ML estimates for known or invented materials.

[ML-DFT (r2SCAN)] rhombohedral OSi3As2 [R3, #146]: mean electron effective mass = 0.43 electron masses
[ML-r2SCAN+rVV10 with HSE06 band edges] film of tetragonal NbAs(001) on cubic BeSe(110) (remark: this method failed a lab check): electron barrier = 1.48 eV